Machine-learning estimates, not calculations

ML-estimated r2SCAN+rVV10 run on tetragonal TiAlN2(001) [rock salt (100)]/cubic LaSn3(100) finished: work of separation (WoS) = 1.5 J/m^2
ML-estimated r2SCAN+rVV10 run on orthorhombic Y3Ge5(001)/tetragonal YSi2(001) finished: work of separation (WoS) = 2.04 J/m^2
ML-estimated r2SCAN+rVV10 run on cubic GeTe(110)/tetragonal ThOTe(001) finished: work of separation (WoS) = 0.39 J/m^2
ML-estimated r2SCAN+rVV10 run on hexagonal La10Si8O3(10-10)/β-Ta2N(11-2-1) finished: work of separation (WoS) = 2.56 J/m^2
ML-estimated r2SCAN+rVV10 run on orthorhombic SrSn(001)/columbite-type CaNb2O6(100) (remark: this method failed a lab check: work of separation) finished: work of separation (WoS) = 1.33 J/m^2
ML-estimated r2SCAN+rVV10 run on hexagonal TaB2(10-11)/face-centered cubic Pb(111) finished: work of separation (WoS) = 1.45 J/m^2
ML-estimated r2SCAN+rVV10 run on body-centered cubic W(100)/trigonal Ti3O(10-10) finished: work of separation (WoS) = 4.67 J/m^2
ML-estimated r2SCAN+rVV10 run on tetragonal CdZnTe2(112) [zincblende (110)]/orthorhombic Zn2SnO4(100) [spinel (110)] finished: work of separation (WoS) = 0.95 J/m^2